Machine-learning estimates, not calculations

We ran ML-estimated DFT-HSE06 on vacancy-mediated Te diffusion on the O sublattice in beryllia (BeO) (P6₃mc) (wurtzite, 2+ charge state) and found that its migration barrier is 4.64 eV.

When Ta on In's site next to a vacancy of O in bixbyite In2O3 (Ia-3) is calculated with ML-predicted DFT-HSE06 (remark: shallow levels aren't counted), the (2+/4+) defect level above the top of the valence band is 2.09 eV.

When the N–S complex (NO–SO) in α-quartz germanium oxide is calculated with ML-predicted DFT-HSE06, the binding energy (neutral pair from neutral constituents, isolated defects minus complex) is 0.39 eV.

When the Ga–Cl complex (Ga_Si–Clᵢ) in 3C-silicon carbide is calculated with surrogate DFT-HSE06, the binding energy (Fermi energy at mid-gap, isolated defects minus complex) is 0.86 eV.

When C migration by the interstitial mechanism in Al2O3 (R-3c) (corundum, charge +2) is calculated with ML-estimated DFT-r2SCAN, the migration barrier is 2.98 eV.

We ran ML-estimated DFT-HSE06 on Zn on Al's site next to interstitial Cr in wurtzite AlN (P63mc) and found that its binding energy (Zn_Al¹⁻ + Crᵢ²⁺ ⇌ (Zn_Al-Crᵢ)¹⁺, isolated defects minus complex) is 1.7 eV.

When the Pt–F complex (Pt_Si–Fᵢ) in zinc-blende Si₀.₅Ge₀.₅ (atomically ordered alloy) is calculated with estimated DFT-HSE06, the binding energy (neutral pair from neutral constituents, isolated defects minus complex) is 0.92 eV.

When interstitial Ni next to interstitial Zn in zinc-blende ZnSe (F-43m) is calculated with ML-estimated DFT-HSE06 (remark: shallow levels aren't counted), the (2+/3+) defect level above the top of the valence band is 0.12 eV.